Neither calculated nor measured, every value below is a machine-learned model's estimate of what the named method would find. Some random noise has been added.

Q: What is the surrogate HSE06 interstitial trapping energy (energy before capture minus energy after, neutral charge states throughout) for an interstitial cobalt atom added to the Be2V complex in Ge? A: 2.4 eV.
For a dopant-vacancy complex of composition CV in α-germanium after capturing a single carbon interstitial (remark: all defects neutral), the incremental interstitial binding energy expected from surrogate HSE06 is 3.9 eV.
If surrogate HSE06 is used for Ba on Ge's site next to Pt on Ge's site in diamond-cubic Ge (Fd-3m), the resulting E_bind (energy cost of separating the pair) for neutral defects is about 1.5 eV.
For interstitial chlorine attached to a vacancy whose nearest neighbours include four S in diamond cubic silicon, the attachment energy (one extra neutral interstitial joining a neutral cluster, positive if bound) expected from surrogate HSE06 is 2.1 eV.
The interstitial-to-cluster binding energy obtained with surrogate HSE06 for a vacancy decorated with three S on adjacent substitutional sites in α-Ge with niobium at an interstitial site attached (remark: all defects neutral) is 2.6 eV.
The surrogate HSE06 data give the E_b (neutral defects, positive means attraction) for substitutional Ga paired with substitutional vanadium in germanium (Ge) as 1.1 eV.
Based on surrogate HSE06, the association energy (neutral defects, > 0 is attractive) for a Mn atom occupying a Ge lattice site complexed with a Ru atom occupying a Si lattice site in zinc blende Si0.5Ge0.5 (an ordered alloy) is estimated at about 1.8 eV.
Result for the Pd-Cl pair (Pd_i–Cl_i) in diamond cubic elemental silicon, surrogate HSE06 level, binding energy for neutral pair from neutral constituents (isolated defects minus complex): 0.7 eV.
For silicon-I containing one tungsten atom in an interstitial position attached to a single Be3V defect, the surrogate HSE06 interstitial binding energy (relative to the existing neutral cluster and a distant neutral interstitial, positive if bound) is 2.15 eV.
The surrogate HSE06 data give the binding energy Eb (energy cost of separating the pair) for neutral defects for Sb on Si's site next to interstitial Fe in diamond cubic Si (Fd-3m) as 0.2 eV.
For the incremental binding energy (separate cluster and interstitial minus the combined complex, all neutral) of one ruthenium atom in an interstitial position bound to a vacancy whose nearest neighbours include two N in Si, surrogate HSE06 yields 2.4 eV.
Our surrogate HSE06 estimate of the pair binding energy (neutral defects, > 0 is attractive) for a carbon dopant on a germanium site adjacent to a sulfur dopant on a germanium site (C_{Ge}–S_{Ge}) in zincblende SiGe (an ordered alloy) is about 0.4 eV.
The predicted binding energy E_b for neutral pair from neutral constituents (positive means attraction) for the (Sr(Si)–H(Si)) defect complex in Si, using surrogate HSE06, is 3.11 eV.
With exchange and correlation described by surrogate HSE06, the total complex binding energy (summed formation energies of the neutral constituents minus that of the neutral cluster) for a vacancy with three S on neighbouring lattice sites in diamond-cubic Ge (Fd-3m) is 6.6 eV.
Surrogate HSE06 puts the vacancy-dopant cluster binding energy (amount by which the neutral cluster lies below all its isolated neutral parts) for a single In3V defect in diamond-cubic Ge (Fd$\bar{3}$m, No. 227) at 3.5 eV.
